At the ML-r2SCAN+rVV10 level, orthorhombic cesium sulphate shows an elastic modulus of 38 GPa.
At the ML-r2SCAN+U level, LaCrTaO6 (I-4) shows an elastic modulus of 138 GPa.
According to ML-r2SCAN+U, MnPbF4 (Cmc21) has an elastic modulus of 57 GPa.
At the ML-DFT-r2SCAN level, La5Si2B6W6C3 (Cm) shows an elastic modulus of 224 GPa.